According to ML-r2SCAN, Sn3GaZn4Y2 (space group #115) has a lowest Drude plasma frequency of 2.27 eV.
According to ML-r2SCAN, Pt9MgHfSr (space group #123) has a lowest Drude plasma frequency of 3.61 eV.
According to ML-r2SCAN, Pt2Ni (space group #139) has a lowest Drude plasma frequency of 6.27 eV.
According to ML-r2SCAN, La4Ga6Si2NiAu4 (space group #119) has a lowest Drude plasma frequency of 2.54 eV.
At the ML-r2SCAN level, Al2Ga8Zn (space group #12) shows a lowest Drude plasma frequency of 7.28 eV.
At the ML-r2SCAN+rVV10 level, Y6Te2Se (space group #1) shows a lowest Drude plasma frequency of 1.06 eV.
According to ML-r2SCAN, Te5Zn2Ga (space group #140) has a lowest Drude plasma frequency of 1.52 eV.
At the ML-r2SCAN level, Zr2IrPd (space group P21/m) shows a lowest Drude plasma frequency of 3.23 eV.
According to ML-r2SCAN+rVV10, Au3CoF4 (space group #12) has a lowest Drude plasma frequency of 0.64 eV.
At the ML-r2SCAN level, HfPdGa2 (space group Pmmn) shows a lowest Drude plasma frequency of 2.69 eV.
At the ML-r2SCAN level, TcScO (space group #129) shows a lowest Drude plasma frequency of 1.42 eV.
According to ML-r2SCAN+rVV10, Ac9Ca3Ge4Te8 (space group #2) has a lowest Drude plasma frequency of 1.01 eV.
According to ML-r2SCAN, GaGeMo12S16 (space group #148) has a lowest Drude plasma frequency of 1.20 eV.
According to ML-r2SCAN, GaIn4IrY (space group #123) has a lowest Drude plasma frequency of 4.25 eV.
At the ML-r2SCAN level, Yb2GaSi2 (space group P4/mbm) shows a lowest Drude plasma frequency of 2.61 eV.
At the ML-r2SCAN level, Sr3Cu12Si4Ge2 (space group P-4m2) shows a lowest Drude plasma frequency of 3.66 eV.
At the ML-r2SCAN level, CoGe6As4S7 (space group P-6c2) shows a lowest Drude plasma frequency of 0.37 eV.
According to ML-r2SCAN, NiNb2Al (space group #123) has a lowest Drude plasma frequency of 3.92 eV.
According to ML-r2SCAN, Pd14CrO (space group #123) has a lowest Drude plasma frequency of 3.51 eV.
At the ML-r2SCAN level, Hf2Y (space group #63) shows a lowest Drude plasma frequency of 2.31 eV.
According to ML-r2SCAN, Au2Bi4Ca3 (space group #12) has a lowest Drude plasma frequency of 1.81 eV.
According to ML-r2SCAN, Al2Pd13 (space group #2) has a lowest Drude plasma frequency of 3.58 eV.
According to ML-r2SCAN, MgBi3Ru4Ba2 (space group #115) has a lowest Drude plasma frequency of 1.69 eV.
According to ML-r2SCAN, In2Au5Y (space group #123) has a lowest Drude plasma frequency of 5.27 eV.
At the ML-r2SCAN level, Fe5WV4 (space group #123) shows a lowest Drude plasma frequency of 3.26 eV.
At the ML-r2SCAN level, TaTi5B9 (space group #63) shows a lowest Drude plasma frequency of 2.96 eV.
At the ML-r2SCAN level, Pd10Si6B (space group P-31m) shows a lowest Drude plasma frequency of 3.30 eV.
At the ML-r2SCAN level, CuRh5Sc4 (space group #123) shows a lowest Drude plasma frequency of 3.63 eV.
According to ML-r2SCAN, Ti3Ni7Nd2 (space group #191) has a lowest Drude plasma frequency of 2.25 eV.
At the ML-r2SCAN+U level, Nb2K2O5 (space group #131) shows a lowest Drude plasma frequency of 1.84 eV.
At the ML-r2SCAN+rVV10 level, TaNb2VSe8 (space group R3m) shows a lowest Drude plasma frequency of 0.37 eV.
At the ML-r2SCAN level, In5CuAu6 (space group P-1) shows a lowest Drude plasma frequency of 6.01 eV.